Approximate values from a learned model for real and hypothetical materials.

We ran ML-HSE06 + spin-orbit coupling on Si0.8125Ge0.09375Sn0.09375/Ge on Si(001) (remark: this method failed a lab check) and found that its electron barrier from the first layer into the second is 0.4 eV. When tetragonal Y4Sn2C [I4/mmm, tetragonal] is calculated with ML-DFT (r2SCAN), the shear modulus is 46 GPa.